Rough figures, taken from calculations and perturbed at random.

The short answer is that the approximate DFT (r2SCAN) impurity transfer energy from bulk InP to bulk In0.5Ga0.5As for Sn substituting for Ga or In at the In0.5Ga0.5As/InP(001) interface (at a coverage of 1.43 × 10¹⁴ atoms cm⁻²) is about -0.1 eV.
Entry for an O interstitial defect in β-trisilicon tetranitride (remark: the host may rearrange around O_i(-2)): approximate hybrid DFT (HSE06) metastable double acceptor level (-/2-) below Ec = 3.20 eV.
Approximate DFT (r2SCAN) | a Σ5(310) Mo GB with C_Mo at the compressed site | E_seg per defect | about -2.5 eV
In the case of C on O's site next to Li on Ga's site in β-Ga2O3 (C2/m) (remark: C_O–Li_Ga(+4) has rearranged away from the named sites), the transition level (4+/2+) above Ev from approximate hybrid DFT (HSE06) is about 2.68 eV.
Within approximate LDA (Quantum ESPRESSO, on a learned potential's structure), the E_seg per defect for a Σ5(310) grain boundary in Mo with S in hole 1 and S in hole 3 comes to about -2.07 eV.
Next is the interface of GaAsSb (Sb fraction 0.0625) with InGaP (In fraction 0.3125), strained to GaAs (001), where approximate HSE06+SOC puts the valence band discontinuity ΔEv (positive if higher in GaAs0.9375Sb0.0625) at 0.42 eV.
Next is In migration by the vacancy mechanism in Al (Fm-3m, fcc, on Al's site, paired with a vacancy of Al), where approximate DFT (r2SCAN) puts the migration barrier in all three dimensions at 0.98 eV.
For the triple acceptor level (2-/3-) above Ev for Si replacing Hf next to Ti replacing Hf in HfO2 (hafnium(IV) oxide) (No. 29), the approximate PBE0 value is 6.10 eV.
The predicted migration energy barrier along the [0 0 1] direction for Ga_i migration in α-quartz silicon(IV) oxide (1+ charge state), using approximate hybrid DFT (HSE06), is about 0.02 eV.
